Surrogate-model predictions

Task: estimate the estimated DFT-HSE06 result for Zn on Ti's site next to interstitial Li in anatase TiO2 [I41/amd] (remark: shallow levels aren't counted).
Answer: transition level above valence band (+2/+1) 0.62 eV

Task: estimate the ML-DFT-HSE06 result for the (Cd_Ge + Cd_Ge) complex in hexagonal GeO₂ (remark: shallow levels aren't counted).
Answer: transition level above valence band (-3/-4) 4.07 eV